Surrogate-model predictions

monoclinic HfO₂, complex of a H interstitial defect and substitutional Ti on the Hf site by surrogate HSE06 -> E_bind for Ti_Hf′′ + Hᵢ′ -> (Ti_Hf-Hᵢ)′′′ (positive if bound) -0.36 eV
4H-SiC (P6₃mc), complex of substitutional Mg on the Si site and substitutional Be on the C site by surrogate HSE06 -> E_bind for Fermi level at the conduction band minimum (positive if bound) -2.44 eV
wurtzite GaN (P63mc), Hf on Ga's site next to Zn on Ga's site by ML-estimated HSE06 -> E_bind for neutral pair from neutral constituents (positive if bound) 3.43 eV